Calculated results with some random noise added

At the approximate HSE06 level, zirconium incorporated on the aluminum sublattice neighboring yttrium incorporated on the aluminum sublattice in alpha-Al2O3 (#167) shows a complex binding energy for Y_Al⁰ + Zr_Al⁰ -> (Y_Al-Zr_Al)⁰ (positive if bound) of 0.04 eV.

At the approximate HSE06 level, nitrogen incorporated on the oxygen sublattice in monoclinic HfO2 (remark: the host may rearrange around N_O(+6); N_O(+6) may not be converged; N_O(+5) may not be converged) shows a charge-state transition level (5+/6+) referenced to the VBM of 0.12 eV.